Compound  Space group  Case  Method  Ionization energy [eV]
KCO2(01-12)  R-3c, #167  -  ML-DFT-r2SCAN  4.77
Fe2P-type ZrO2(10-10)  -  -  ML-DFT-r2SCAN  7.48
Ba3Nb2O8(11-20)  R-3, #148  -  ML-DFT-r2SCAN  5.77
Na2GeSe2S(100)  Cmc21, #36  -  ML-r²SCAN+rVV10  5.23
TlMgNbS4  I-4  (001) surface  ML-r²SCAN+rVV10  6.42
Mg6PbN2Se(110)  Fm-3m, #225  -  ML-DFT-r2SCAN  3.47
HfZrGeO6  P321  (11-21) surface  ML-r²SCAN+rVV10  7.05
ordered KBr0.5Cl0.5(110)  P4/mmm, #123  -  ML-DFT-r2SCAN  6.15
Na2ZnBr4(100)  Pnma, #62  -  ML-DFT-r2SCAN  7.15
AuCu3Se2(001)  C2/m, #12  -  ML-DFT-r2SCAN  4.88
GdMg3N3(30-31)  P63/mmc, #194  -  ML-DFT-r2SCAN  3.23
CsBiSiS4(010)  P21/c, #14  -  ML-DFT-r2SCAN  5.45
AuScCr2O8(010)  P2/c, #13  -  ML-DFT-r2SCAN  7.05
PbO2(110)  I4/m, #87  -  ML-DFT-r2SCAN  7.86
C3H12Ga2N2Se7(102)  P21, #4  -  ML-r²SCAN+rVV10  5.12
Ga2GeSe(101)  I-42d, #122  -  ML-r²SCAN+rVV10  4.93
Fr2PoO3(10-10)  P-3, #147  -  ML-r²SCAN+rVV10  4.14
Ca3Te2S(01-13)  P3m1, #156  -  ML-r²SCAN+rVV10  5.05
ThPa3Tl8I16Br8(10-2)  P21/c, #14  -  ML-r²SCAN+rVV10  4.62
Mg3SnVN5(301)  P21, #4  -  ML-DFT-r2SCAN  4.56
MgSc2PtSe6  Amm2  (124) surface  ML-r²SCAN+D4  5.71
ZrCrTeO6(0001)  P-31c, #163  -  ML-r²SCAN+U  6.46
TlCu3O2(0001)  R-3m, #166  -  ML-r²SCAN+U+rVV10  4.64
CuFe4O5(30-1)  C2/m, #12  -  ML-r²SCAN+U  4.18